P4132 Cr3Al2C; ML-estimated resistivity ρ; 200 μΩ cm